Predictions of a model fitted to DFT for real and hypothetical materials:

With ML-r²SCAN+rVV10 with HSE06 band edges, we obtain for the rutile-type IrO$_{2}$ (110)/tetragonal PrOBr (001) contact (remark: this method failed a lab check; 4f levels left out) an E$_{c}$ − E$_{F}$ at the interface of 3.14 eV. Calculations on Lu2HfZnGa7 in P-3m1 with ML-r2SCAN yield a bulk modulus of 92 GPa. With ML-r2SCAN, we obtain for a dilute solid solution of calcium in bcc W a heat of solution ΔH$_{sol}$ from the pure element of 3.91 eV. Calculations on PtInIr2 in Cmce with ML-r2SCAN yield an estimated energy band gap of 0.00 eV.